According to ML-r²SCAN with HSE06 band edges, Ti incorporated on the vanadium sublattice (Ti(V)) in V2Te2O9 (P2_1/c) (in the growth limit that most favours this defect) (remark: further charges may be stable) has an energy of formation for net charge -1 with the electron chemical potential at the VBM of 3.0 eV. According to ML-r²SCAN with HSE06 band edges, Pt incorporated on the N sublattice (Pt(N)) in Ca3VN3 (Cmcm) (in the growth limit that most favours this defect) (remark: further charges may be stable) has an energy of formation for net charge -1 with the electron chemical potential at the VBM of 3.9 eV. According to ML-r²SCAN+rVV10 with HSE06 band edges, Cl on the Zn site (Cl(Zn)) in ZnSCl2 (R3) (in the growth limit that most favours this defect) (remark: further charges may be stable) has an energy of formation for net charge -1 with the electron chemical potential at the VBM of 2.8 eV. According to ML-r²SCAN with HSE06 band edges, O incorporated on the P sublattice (O(P)) in Ba2MgGa2P4 (C2/m) (in the growth limit that most favours this defect) (remark: further charges may be stable) has an energy of formation for net charge -1 with the electron chemical potential at the VBM of 3.0 eV. According to ML-r²SCAN with HSE06 band edges, F incorporated on the Se sublattice (F(Se)) in CuBSe2 (I-42d) (in the growth limit that most favours this defect) (remark: further charges may be stable) has an energy of formation for net charge -1 with the electron chemical potential at the VBM of 3.7 eV. At the ML-r²SCAN with HSE06 band edges level, Al incorporated on the Hf sublattice (Al(Hf)) in Gd6Lu6HfO20 (Amm2) (in the growth limit that most favours this defect) (remark: further charges may be stable) shows an energy of formation for net charge -1 with the electron chemical potential at the VBM of 3.4 eV. According to ML-r²SCAN with HSE06 band edges, interstitial Sb in Zr5Sb2W2O19 (P-62c) (in the growth that favours it most) (remark: further charges may be stable) has an energy of formation for net charge -1 with the electron chemical potential at the VBM of 6.8 eV. According to ML-r²SCAN+rVV10 with HSE06 band edges, H in an interstitial position (H(i)) in AlSbSe (Cm) (in the growth limit that most favours this defect) (remark: further charges may be stable) has an energy of formation for net charge -1 with the electron chemical potential at the VBM of 2.4 eV. According to ML-r²SCAN+rVV10 with HSE06 band edges, Cu in an interstitial position (Cu(i)) in ordered In0.75Ga0.25As (P-43m) (in the growth limit that most favours this defect) (remark: further charges may be stable) has an energy of formation for net charge -1 with the electron chemical potential at the VBM of 3.1 eV. According to ML-r²SCAN with HSE06 band edges, Fe incorporated on the Nb sublattice (Fe(Nb)) in barium metaniobate (Pbam) (in the growth limit that most favours this defect) (remark: further charges may be stable) has an energy of formation for net charge -1 with the electron chemical potential at the VBM of 3.0 eV. At the ML-r²SCAN with HSE06 band edges level, a missing F atom (v(F)) in sodium hexafluorohafnate (P-62m) (in the growth limit that most favours this defect) (remark: further charges may be stable) shows an energy of formation for net charge -1 with the electron chemical potential at the VBM of 9.7 eV. According to ML-r²SCAN+rVV10 with HSE06 band edges, N on Te's site in WTe2 (P63/mmc) (in the growth that favours it most) (remark: further charges may be stable) has an energy of formation for net charge -1 with the electron chemical potential at the VBM of 2.0 eV.